Machine-learning estimates for known or invented materials.

When Ca6InN5 in R3, no. 146 is calculated with ML-r2SCAN meta-GGA (remark: without LO-TO splitting), the ω_max(Γ) is 573 cm⁻¹. When Ba3Hf2Po7 in I4/mmm, no. 139 is calculated with ML-PBE0 (remark: without LO-TO splitting), the ω_max(Γ) is 152 cm⁻¹. We ran ML-r2SCAN meta-GGA on KNa2Ag3P2 in R-3m, no. 166 (remark: without LO-TO splitting) and found that its ω_max(Γ) is 310 cm⁻¹. We ran ML-r2SCAN meta-GGA on Cs2Nb4O11 in Imma, no. 74 (remark: without LO-TO splitting) and found that its ω_max(Γ) is 908 cm⁻¹. When C5H7ClN2NiO4 in Pna2_1, no. 33 is calculated with ML-r2SCAN meta-GGA (remark: without LO-TO splitting), the ω_max(Γ) is 3485 cm⁻¹. We ran ML-HSE06 hybrid DFT on ordered BiAs0.5P0.5 in P-4m2, no. 115 (remark: without LO-TO splitting) and found that its ω_max(Γ) is 265 cm⁻¹. We ran ML-r2SCAN meta-GGA on Li3Y5Hf3O15 in P2_1/c, no. 14 (remark: without LO-TO splitting) and found that its ω_max(Γ) is 755 cm⁻¹. We ran ML-r2SCAN meta-GGA on CaUO4 in Pbcm, no. 57 (remark: without LO-TO splitting) and found that its ω_max(Γ) is 787 cm⁻¹. When YNb2O5N in P2_1/c, no. 14 is calculated with ML-r2SCAN meta-GGA (remark: without LO-TO splitting), the ω_max(Γ) is 876 cm⁻¹. When Ra2TiO3(TeO3) in R3 is calculated with ML-HSE06 hybrid DFT (remark: without LO-TO splitting), the ω_max(Γ) is 777 cm⁻¹. We ran ML-r2SCAN meta-GGA on Zr2FeCoTe2 in I-42d (remark: without LO-TO splitting) and found that its ω_max(Γ) is 260 cm⁻¹. When Na2CdSnSe4 in I-42m, no. 121 is calculated with ML-r2SCAN+rVV10 (remark: without LO-TO splitting), the ω_max(Γ) is 240 cm⁻¹.